Estimated by a model fitted to DFT

* 4H-SiC [P63mc], Au_Si substitution next to S at a C site: surrogate HSE06 binding energy evaluated at the valence band's top 0.9 eV
* CuAu-I ordered InGaAs2 [P-4m2], nearest-neighbour pair of Be occupying one Ga site and substitutional F on the As site, an ordered alloy: ML-predicted HSE06 binding energy at E_F = the conduction band's bottom 0.78 eV
* ZrSiO4 [I41/amd], complex of a sulfur atom occupying an oxygen site and a hydrogen atom at an interstitial site: surrogate HSE06 pair binding energy for a Fermi level at the valence band's top -0.84 eV
* monoclinic HfO2 [P21/c], Se on O's site next to Sr on Hf's site: surrogate HSE06 Fermi-level-dependent binding energy at mid-gap 0.48 eV
* rutile GeO2 [P42/mnm], interstitial H paired with an extra, interstitial Mn atom: ML-estimated HSE06 binding energy when E_F lies at the valence band's top -1.14 eV
* c-Si, interstitial H next to interstitial Na: ML-predicted HSE06 energy released by the reaction H_i(-1) + Na_i(+1) → H_i–Na_i(0) 1 eV
* zinc-blende GaAs, single Hf atom replacing Ga immediately neighbouring substitutional Mn on the Ga site: estimated HSE06 binding energy (positive if they attract) (Hf_Ga(+1) + Mn_Ga(0) → Hf_Ga–Mn_Ga(+1)) 0.18 eV
* HfZrO4 [Pc], Al on Hf's site next to Ge on Hf's site, an ordered alloy: ML-HSE06 equilibrium binding energy at mid-gap 0.37 eV
* sinoite (Si2N2O), interstitial H atom in the first coordination shell of the Si vacancy: ML-estimated HSE06 binding energy for E_F pinned at the conduction band's bottom -0.36 eV
* wurtzite GaN, Li substituting for Ga and the Ti-on-Ga substitution on neighbouring sites: estimated HSE06 binding energy (positive if they attract) (Li_Ga(0) + Ti_Ga(+1) → Li_Ga–Ti_Ga(+1)) 0.36 eV
* α-quartz SiO2, B substituting for Si adjacent to interstitial O: ML-predicted HSE06 reaction energy gain for B_Si(0) + O_i(+1) → B_Si–O_i(+1) 2.11 eV
* beta-Ga2O3 [C2/m], Hf_Ga-Sc_Ga pair: ML-estimated HSE06 binding energy with pair and constituents neutral 0.09 eV
* m-ZrO2, nearest-neighbour pair of a single Na atom replacing Zr and Li substituting for Zr: estimated HSE06 binding energy for Li_Zr(+1) + Na_Zr(-1) → Li_Zr–Na_Zr(0) 1.45 eV
* wurtzite AlN, Ca_Al substitutional defect immediately neighbouring the Fe-on-Al substitution: ML-estimated HSE06 neutral complex dissociation energy 0.44 eV
* wurtzite ZnO, first-neighbour pair formed by Si at a site normally held by Zn and a single Re atom replacing Zn: ML-estimated HSE06 reaction energy gain for Re_Zn(+1) + Si_Zn(+2) → Re_Zn–Si_Zn(+3) -0.98 eV
* β-Si3N4, nearest-neighbour configuration of S at a site normally held by N and the S-on-N substitution: estimated HSE06 binding energy (positive if they attract) (between neutral defects) 1.38 eV